# A fitted model's guesses for known or invented materials (not simulated directly)

Calculations on a V$_{\mathrm{S}}$ center in orthorhombic CaB$_{2}$P$_{2}$S$_{7}$ in Pbcn with ML-DD-RSH-CAM (remark: further charges may be stable) yield a trap level E$_{t}$ − E$_{v}$ (−/0) of 3.5 eV. With ML-r2SCAN+rVV10 with HSE06 band edges, we obtain for a V$_{\mathrm{Te}}$ center in monoclinic Al$_{2}$Ag$_{2}$TeS$_{3}$ in C2 (remark: further charges may be stable) a trap level E$_{t}$ − E$_{v}$ (−/0) of 1.9 eV. With ML-HSE, we obtain for a Li$_{\mathrm{Sr}}$ center in trigonal strontium zinc tantalate (Sr$_{3}$ZnTa$_{2}$O$_{9}$) in P$\bar{3}$m1 (remark: further charges may be stable) a trap level E$_{t}$ − E$_{v}$ (−/0) of 0.4 eV. Calculations on a Vac$_{\mathrm{Ag}}$ center in monoclinic AgGeVO$_{5}$ in C2/c with ML-r2SCAN with HSE06 band edges (remark: further charges may be stable) yield a trap level E$_{t}$ − E$_{v}$ (−/0) of 0.8 eV. Calculations on a vanadium substitutional on Ni in tetragonal Bi$_{3}$NiSr$_{16}$P$_{7}$F$_{4}$ in P4/nmm with ML-HSE (remark: further charges may be stable) yield a trap level E$_{t}$ − E$_{v}$ (−/0) of 1.0 eV. Calculations on a Na$_{\mathrm{Ba}}$ center in hexagonal Ba$_{3}$BO$_{3}$As in P6$_{3}$/mmc with ML-HSE (remark: further charges may be stable) yield a trap level E$_{t}$ − E$_{v}$ (−/0) of 0.1 eV. Calculations on Co on Cu's site in CuScO2 in R-3m with ML-r2SCAN with HSE06 band edges (remark: further charges may be stable) yield a trap level E$_{t}$ − E$_{v}$ (−/0) of 2.8 eV. With ML-DD-RSH-CAM, we obtain for a Cs$_{\mathrm{i}}$ center in rhombohedral CsLaO$_{2}$ in R$\bar{3}$m (remark: further charges may be stable) a trap level E$_{t}$ − E$_{v}$ (−/0) of 5.4 eV. Calculations on a V$_{\mathrm{O}}$ center in tetragonal hafnium silicate (HfSiO$_{4}$) in I4$_{1}$/a with ML-DD-RSH-CAM (remark: further charges may be stable) yield a trap level E$_{t}$ − E$_{v}$ (−/0) of 7.0 eV. Calculations on a S$_{\mathrm{P}}$ center in tetragonal Sn$_{2}$BeMgP$_{4}$ in I$\bar{4}$ with ML-r2SCAN with HSE06 band edges (remark: further charges may be stable) yield a trap level E$_{t}$ − E$_{v}$ (−/0) of 1.4 eV. Calculations on interstitial H in MgZn5As4 in I41cd with ML-r2SCAN with HSE06 band edges (remark: further charges may be stable) yield a trap level E$_{t}$ − E$_{v}$ (−/0) of 0.6 eV. Calculations on Cl on O's site in Mg2Se3O8 in C2/c with ML-r2SCAN with HSE06 band edges (remark: further charges may be stable) yield a trap level E$_{t}$ − E$_{v}$ (−/0) of 3.4 eV. With ML-DD-RSH-CAM, we obtain for a Mo$_{\mathrm{N}}$ center in tetragonal MoLa$_{3}$N$_{5}$ in I4/mcm (remark: further charges may be stable) a trap level E$_{t}$ − E$_{v}$ (−/0) of 1.5 eV. Calculations on S vacancy in GaSb24As7S48 in Cm with ML-r2SCAN+rVV10 with HSE06 band edges (remark: further charges may be stable) yield a trap level E$_{t}$ − E$_{v}$ (−/0) of 1.4 eV. Calculations on an As$_{\mathrm{S}}$ center in monoclinic Cs$_{4}$P$_{2}$S$_{9}$ in C2/c with ML-r2SCAN with HSE06 band edges (remark: further charges may be stable) yield a trap level E$_{t}$ − E$_{v}$ (−/0) of 1.7 eV. With ML-r2SCAN with HSE06 band edges, we obtain for a Li$_{\mathrm{Ca}}$ center in monoclinic calcium metasilicate (CaSiO$_{3}$) in C2/c (remark: further charges may be stable) a trap level E$_{t}$ − E$_{v}$ (−/0) of 1.8 eV.